{"formula": "Tl(0001)/CaWO4(001) interface", "xc": "ML-r2SCAN+rVV10 with HSE06 band edges", "electron injection barrier [eV]": 0.81}
{"formula": "monoclinic CaTa2Hg2BrO7", "sg": "C2/m", "xc": "ML-r2SCAN, without spin-orbit coupling, over all directions", "electron band mass [mₑ]": 0.76}
{"formula": "C7H12N12O4S", "sg": "P-1", "xc": "ML-r2SCAN+rVV10", "electron band mass [mₑ]": 13.6}
{"formula": "tetragonal AgGaSi2As4", "sg": "I-4", "xc": "ML-r²SCAN", "predicted band-gap energy [eV]": 0.72}
{"formula": "β-Al0.75Ga1.25O3/β-Al0.75In0.25GaO3 heterojunction, pseudomorphic on β-Al0.5In0.25Ga1.25O3(001)", "xc": "an ML model of a dielectric-dependent hybrid + spin-orbit coupling", "remark": "this method failed a lab check", "conduction band offset Ec(β-Al0.75In0.25GaO3) − Ec(β-Al0.75Ga1.25O3) [eV]": -0.18}
{"formula": "tetragonal Li2USnN4", "sg": "P4_2nm", "xc": "ML-HSE", "predicted band-gap energy [eV]": 2.50}
{"formula": "tetragonal CuMg2NbS4", "sg": "I-42m", "case": "antisite Mg on the Nb sublattice", "xc": "ML-HSE", "remark": "further charges may be stable", "ε(0/-1) − Ev [eV]": 0.71}
{"formula": "hexagonal AuInO3", "sg": "P6_3cm", "case": "In/Au site exchange, charge: 0", "xc": "ML-r²SCAN", "swap energy ΔE_swap for two nearby atoms [eV]": 1.48}
{"formula": "PuScH2Se2", "sg": "P1", "xc": "ML-HSE", "optical dielectric constant": 8.3}
{"formula": "amorphous indium phosphorus gallium zinc oxide (P/(In+P+Ga+Zn) = 0.24, Ga/(In+P+Ga+Zn) = 0.22, Zn/(In+P+Ga+Zn) = 0.2)", "xc": "ML-r2SCAN+rVV10", "remark": "a learned potential made the glass", "modulus of elasticity in tension [GPa]": 86}
{"formula": "amorphous Sr94La6 oxynitride with 17% N", "xc": "ML-r2SCAN+rVV10", "remark": "a learned potential made the glass", "modulus of elasticity in tension [GPa]": 48.9}
{"formula": "amorphous SiSrScON (29.4 at.% Si, 5.1 at.% Sr, 1.8 at.% Sc, 58 at.% O and 5.7 at.% N)", "xc": "an ML model of a learned potential", "ρ [g cm⁻³]": 2.71}